Estimates for ideal, clean interfaces

hexagonal WN (0001)/tetragonal CuAl2 (101) stack / surrogate r2SCAN+rVV10 / work of separation 4.48 J/m²